# Learned estimates of DFT results for materials that may not exist (not first-principles results)

Compound; Space group; Case; Theory; Remark; Result
potassium niobate/YSc0.5Ga0.5O3, pseudomorphic on SrZrO3(001); -; -; an ML model of a dielectric-dependent hybrid with spin–orbit coupling; this method failed a lab check; VBO (KNbO3 relative to YGa0.5Sc0.5O3) 0.40 eV
TiNiCuSn; F-43m, no. 216; -; ML-r2SCAN; -; predicted band gap 0.00 eV
CaPdCl6(10-12) surface; P-31c, no. 163; -; ML-RPBE; -; DFT (RPBE) adsorption energy for H* -0.40 eV
LaY2P3(10-10) surface; P-3m1, no. 164; -; ML-r2SCAN; -; vacuum work function 3.53 eV
ScTaC2; R-3m, no. 166; neutral v_{C} center, C-rich growth conditions; ML-r2SCAN; -; energy of formation 0.67 eV
Ca2AsZrO6; C2/m, no. 12; -; ML-r2SCAN+U; -; mh 2.68 m0
amorphous Al68Sr17Ti9Hf6 oxide; -; -; ML-r2SCAN with HSE06's shift; "a learned potential made the glass; this method failed a lab check"; predicted band gap energy by the Tauc method 4.65 eV
1L-MoSSe (S side down) in contact with iridium ditelluride; -; -; ML-r2SCAN+rVV10; -; ideal work of separation (unrelaxed) 0.32 J/m²